Estimated by a model fitted to DFT

| crystal | symmetry | case | functional | remark | result |
|---|---|---|---|---|---|
| HfZrO4 | Pc | Ga_Hf-Ta_Zr complex, an ordered alloy | ML-predicted HSE06 | - | binding energy (positive if they attract) (Ga_Hf(-1) + Ta_Zr(-3) → Ga_Hf–Ta_Zr(-4)) -0.12 eV |
| 2H-AlN | - | P substituting for Al directly beside As on the N sublattice | ML-HSE06 | - | complex binding energy for total charge +4 -0.98 eV |
| monoclinic HfO2 | P21/c | nearest-neighbor pair of Nb at a Hf site and substitutional In on the Hf sublattice | ML-predicted HSE06 | - | binding energy evaluated at the host's own trapped hole's level -0.12 eV |
| 4H-SiC | - | single Ge atom replacing C immediately neighbouring the Mg_Si substitutional defect | estimated HSE06 | shallow levels aren't counted | transition level above valence band (0/-1) 1.1 eV |
| Ge | Fd-3m | Ge-site Re with an adjacent Ge vacancy in the +1 charge state, diamond-cubic | surrogate HSE06 | - | migration barrier 1.66 eV |
| zinc-blende GaAs | - | Zr on Ga's site next to Zr on Ga's site | surrogate HSE06 | - | binding energy (positive if they attract) (between neutral defects) -0.08 eV |
| bixbyite In2O3 | - | Te_O-C_i pair | ML-predicted HSE06 | - | binding energy (positive if they attract) (between neutral defects) 0.44 eV |
| silicon | - | interstitial Si immediately neighbouring interstitial F | ML-predicted HSE06 | - | binding energy associated with F_i(-1) + Si_i(0) → F_i–Si_i(-1) 1.66 eV |
| Ga2O3 | - | -2 state of C interstitial, β-phase | ML-r2SCAN | - | kinetic barrier to long-range diffusion 1.52 eV |
| α-Al2O3 | - | La_Al-Te_O complex | estimated HSE06 | - | neutral complex dissociation energy 0.57 eV |
| monoclinic ZrO2 | P21/c | Cl substituting for O and a single Cu atom replacing Zr on neighbouring sites | estimated HSE06 | - | defect-pair binding energy for Cl_O(+1) + Cu_Zr(-1) → Cl_O–Cu_Zr(0) 1.84 eV |
| hexagonal La2O3 | P-3m1 | single F interstitial and an interstitial Cu atom on neighbouring sites | surrogate HSE06 | - | binding energy (positive if they attract) (Cu_i(-1) + F_i(-1) → Cu_i–F_i(-2)) 0.24 eV |
| B4 ZnO | - | substitutional Mn on the Zn site immediately neighbouring one C atom in place of a host O atom | ML-estimated HSE06 | shallow levels aren't counted | 0/-1 ionization level above the VBM 2.2 eV |
| zinc-blende InP | - | one Ga atom in place of a host In atom and B on the In sublattice on neighbouring sites | ML-estimated HSE06 | - | binding energy for B_In(0) + Ga_In(0) → B_In–Ga_In(0) -0.08 eV |
| wurtzite GaN | - | single Co interstitial and one Ca atom in place of a host Ga atom on neighbouring sites | surrogate HSE06 | shallow levels aren't counted | transition level above valence band (+1/0) 1.95 eV |
| rutile TiO2 | P42/mnm | Nb occupying one Ti site and Se substituting for O side by side | ML-estimated HSE06 | - | binding energy associated with Nb_Ti(+1) + Se_O(0) → Nb_Ti–Se_O(+1) -0.07 eV |
| LaAlO3 | R-3c | Sn interstitial, q = +2, rhombohedral | ML-predicted r2SCAN | - | migration enthalpy 1.56 eV |